Estimates from a network trained on simulations for real and hypothetical materials (not simulated directly).

We ran ML-HSE06 on rhombohedral GaTaF₆ in R3̄, No. 148 and found that its electronic part of the relative permittivity (εel) is 2.38. When monoclinic SnNb₂O₇ in Cm, No. 8 is calculated with ML-r2SCAN, the r2SCAN high-frequency relative permittivity is 4.76. We ran ML-HSE06 on GdLuAl2O6 in Pm and found that its electronic part of the relative permittivity (εel) is 3.81. When trigonal Cs₃CaGe₂Cl₉ in P3̄m1, No. 164 is calculated with ML-r2SCAN and r2SCAN+rVV10, the electronic part of the relative permittivity (εel) is 3.55. When monoclinic copper(II) diselenite in C2/c, No. 15 is calculated with ML-r2SCAN+rVV10 and HSE06, the electronic part of the relative permittivity (εel) is 3.66. We ran ML-HSE06 on monoclinic Ba₇In₂Se₆F₈ in C2/m, No. 12 and found that its electronic part of the relative permittivity (εel) is 4.26. We ran ML-HSE06 on triclinic Mg₂CdZn₂Te₅ in P1, No. 1 and found that its electronic part of the relative permittivity (εel) is 6.26. When trigonal VAlS₃ in P3̄m1, No. 164 is calculated with ML-HSE06, the electronic part of the relative permittivity (εel) is 6.54. When monoclinic Ti₂Ir₂BiAs in Pm, No. 6 is calculated with ML-r2SCAN, the electronic part of the relative permittivity (εel) is 18.8. When ZrSnSe3 in R-3 is calculated with ML-HSE06, on the structure from r2SCAN+rVV10, the electronic part of the relative permittivity (εel) is 12.3. When Ba4Sb2W3O16 in P312 is calculated with ML-r2SCANh, the electronic part of the relative permittivity (εel) is 3.83. When orthorhombic BeHg₂S₃ in Imm2, No. 44 is calculated with ML-HSE06, the electronic part of the relative permittivity (εel) is 6.78.